Estimated by a model fitted to DFT

orthorhombic PdSi(111) deposited on hexagonal TaB₂(101̄2) by estimated r²SCAN+rVV10 -> separation work 3.48 J m⁻²
hexagonal MoC(101̄1) deposited on tetragonal ThOTe(001) by estimated r²SCAN+rVV10 (remark: this method failed a lab check: work of separation) -> separation work 0.97 J m⁻²